Estimates for ideal, clean interfaces

* Si(100)/La2TiO5(100) junction: estimated r²SCAN+rVV10 work of separation per unit area 2.19 J m-2
* Fd-3m SrPd2(100) on P42/mnm MoO2(001): estimated r²SCAN+rVV10 work of separation per unit area 1.9 J m-2
* Cu(100)/FeGa3(001) junction: estimated r²SCAN+rVV10 (remark: this method failed a lab check: work of separation) work of separation per unit area 2.73 J m-2
* VN(100)/NdZn(110) junction: estimated r²SCAN+rVV10 work of separation per unit area 1.96 J m-2
* LaRu2(100)/NdOCl(001) junction: estimated r²SCAN+rVV10 (remark: this method failed a lab check: work of separation) work of separation per unit area 0.65 J m-2
* P42/nmc ZrO2(100) on Ia-3 Lu2O3(110): estimated r²SCAN+rVV10 work of separation per unit area 3.2 J m-2
* GaAs(111)B/CaIn2P2(0001) junction: estimated r²SCAN+rVV10 work of separation per unit area 1.64 J m-2
* NbPd3(101)/Mg(10-10) junction: estimated r²SCAN+rVV10 work of separation per unit area 3.08 J m-2
* AgI(110)/ZnAl2O4(110) junction: estimated r²SCAN+rVV10 work of separation per unit area 0.49 J m-2
* RuO2(101)/PdGe(101) junction: estimated r²SCAN+rVV10 work of separation per unit area 1.78 J m-2
* Ni3N(0001)/Bi(01-15) junction: estimated r²SCAN+rVV10 work of separation per unit area 1.99 J m-2
* Ca(111) bonded to N-terminated ε-Fe2N-structured Ta2N(−12−11): estimated r²SCAN+rVV10 (remark: this method has passed no lab check, and failed one on pairs that react) interface separation energy 1.99 J m-2
* Pm-3m YB6(111) on P-31c Ti3O(0001): estimated r²SCAN+rVV10 work of separation per unit area 4.04 J m-2
* Sb(0001) bonded to cubic perovskite-structured SrMoO3(110): estimated r²SCAN+rVV10 (remark: this method has passed no lab check, and failed one on pairs that react) interface separation energy 0.55 J m-2
* SrPd2(111)/SrHg(110) junction: estimated r²SCAN+rVV10 work of separation per unit area 1.46 J m-2
* ScB2(10-11)/GdVO4(110) junction: estimated r²SCAN+rVV10 (remark: this method failed a lab check: work of separation) work of separation per unit area 1.71 J m-2